| Formula | Space group | Case | Method | Remark | Result |
|---|---|---|---|---|---|
| TlY(SeO4)2 | P-3m1 | (10-10) surface, from the bulk band edges | ML-r²SCAN | - | ionization energy 8.38 eV |
| rubidium tetrabromoaurate | P21/c, No. 14 | - | ML-r2SCAN+rVV10 | - | CBM effective mass 1.50 m0 |
| CuZn2 | Immm, No. 71 | - | ML-r²SCAN | - | predicted band gap 0.00 eV |
| In0.625Al0.375P/Al0.375Ga0.625As heterojunction, (001) orientation, at the in-plane lattice constant of GaAs | - | - | ML-HSE06+SOC | this method failed a lab check | conduction-band offset (Al0.375Ga0.625As minus In0.625Al0.375P) 0.04 eV |
| HfPd2Rh3 | C2/m | (100) surface | ML-r²SCAN | - | electron work function 4.72 eV |
| FeGe/CdS(0001) Schottky junction | - | - | ML-r2SCAN with HSE06 band edges | this method failed a lab check | Schottky barrier height for electrons 0.25 eV |
| GaIn2S6Sb (001) surface | P21/m, No. 11 | from the bulk band edges | ML-r2SCAN+rVV10 | - | ionization energy 6.29 eV |
| Au2S12Se3Sn5Zr2 | Cc, No. 9 | - | ML-r2SCAN+rVV10 | - | bulk modulus B_0 41.0 GPa |
| CdCu2GeS2Se2 | Fmm2, No. 42 | substitutional Tb on the Ge site | ML-r2SCAN with HSE06 band edges | further charges may be stable; 4f levels left out | charge-state transition level (+1/0) referenced to the VBM 0.12 eV |
| Be6Gd4Ge3O21Y2 | Cc, No. 9 | - | ML-r²SCAN | - | bulk modulus B_0 160 GPa |
| As2KPTh2 (0001) surface | P-3m1, No. 164 | - | ML-r2SCAN+rVV10 | - | ionization energy 1.82 eV |
| Ga13Rh2 (100) surface | P-1, No. 2 | - | ML-PBEsol | - | surface energy per unit area 0.76 J/m2 |
| P63/mmc MoTe2(0001) on Pn-3m Ag2O(110), fit 3 | - | - | ML-r2SCAN+rVV10 | this method failed a lab check | ideal work of separation 0.70 J/m2 |
| Ti2CCl2/monolayer MoSSe (Se side down) contact | - | - | ML-r2SCAN+rVV10 with HSE06 band edges | this method failed a lab check | Schottky barrier height for electrons 1.10 eV |
| Al(111) coating on ZrC(110) | - | - | ML-r2SCAN+rVV10 | this method failed a lab check | ideal work of separation 3.67 J/m2 |
| Ni3Ge/diamond(111) Schottky junction | - | - | ML-r2SCAN with HSE06 band edges | this method failed a lab check | Schottky barrier height for electrons 4.32 eV |
| TaIr3 on Cd2SeTe(001) | - | - | ML-r²SCAN | - | interface energy 1.55 J/m2 |
| C6H2Br2ClF (10-1) surface | P21/c, No. 14 | - | ML-r²SCAN | - | surface energy per unit area 0.05 J/m2 |
| N3TaZr (111) surface | Ibca, No. 73 | - | ML-r²SCAN | - | ionization energy 5.56 eV |
| a-Mg0.51Si0.29Sc0.2O1.39 | - | - | ML-HSE06 | a learned potential made the glass | predicted band gap E_g including band-tail states 5.33 eV |
| Co(0001)/monolayer BiOCl contact | - | - | ML-r2SCAN+rVV10 with HSE06 band edges | this method failed a lab check | Schottky barrier height for electrons -0.31 eV |
| Li4MnO6Tc | C2, No. 5 | - | ML-r²SCAN | without LO-TO splitting | highest phonon wavenumber at q = 0 (without LO–TO splitting) 680 cm⁻¹ |
| Sn | Fd-3m | dilute Ge solute | ML-r²SCAN | - | solution energy relative to the elemental solute 0.32 eV |
| Al0.625Ga0.375As0.875P0.125/Si0.375Ge0.625 heterojunction, (001) orientation, at the in-plane lattice constant of Si0.75Ge0.25 | - | - | ML-HSE06+SOC | this method failed a lab check | valence-band offset (Al0.625Ga0.375As0.875P0.125 minus Si0.375Ge0.625) -0.62 eV |